Estimated by a model fitted to DFT

| crystal | symmetry | case | functional | complex binding energy for Al<sub>Hf</sub><sup>-</sup> + Hf<sub>O</sub><sup>2+</sup> → (Al<sub>Hf</sub>–Hf<sub>O</sub>)<sup>+</sup> (isolated defects minus complex) [eV] |
|---|---|---|---|---|
| monoclinic hafnium(IV) oxide | P2<sub>1</sub>/c | (Hf<sub>O</sub> + Al<sub>Hf</sub>) complex | ML-estimated HSE06 hybrid DFT | 2.74 |